Surrogate-model predictions

monoclinic hafnium dioxide, complex of a Ba dopant on a Hf site and an interstitial vanadium atom by estimated hybrid DFT (HSE06) (remark: shallow levels aren't counted) => E_c − ε(−1/−2) 1.19 eV